ML-r²SCAN gives non-crystalline Ge11Si24Se65 (at.%) (remark: a learned potential made the glass) a dielectric constant κ (static) of 6.7.

ML-r²SCAN gives non-crystalline CaO–Al2O3 (87.6 mol% CaO, 12.4 mol% Al2O3) (remark: a learned potential made the glass) a dielectric constant κ (static) of 13.